Estimates from a network trained on simulations for real and hypothetical materials (not simulated directly):

Q: What does ML-r2SCAN meta-GGA give for hexagonal AsGaOSr [P6₃mc]?
A: The predicted least direct gap slope with log volume is -5.20 eV.

Q: What does ML-r2SCAN meta-GGA give for monoclinic tin zirconium oxide (SnZr₃O₈) [P2₁]?
A: The predicted least direct gap slope with log volume is -6.35 eV.

Q: What does ML-r²SCAN+U give for triclinic InO₈P₃ [P1]?
A: The predicted least direct gap slope with log volume is 2.00 eV.

Task: estimate the ML-r²SCAN+U result for triclinic BaO₆SrWY [P-1].
Answer: predicted least direct gap slope with log volume 0.73 eV

Q: What does ML-r²SCAN+rVV10 give for orthorhombic cesium lithium hafnium telluride (Cs₂Li₂HfTe₄) [C222]?
A: The predicted least direct gap slope with log volume is 1.83 eV.

Task: estimate the ML-r2SCAN meta-GGA result for tetragonal neodymium iridium oxide (Nd₃IrO₇) [P4mm] (remark: 4f levels left out).
Answer: predicted least direct gap slope with log volume 0.71 eV

Task: estimate the ML-r2SCAN meta-GGA result for tetragonal yttrium silver sulfide (YAgS₂) [I4₁md].
Answer: predicted least direct gap slope with log volume -0.64 eV

Q: What does ML-r²SCAN+rVV10 give for hexagonal AsCa₂P [P-6m2]?
A: The predicted least direct gap slope with log volume is -0.99 eV.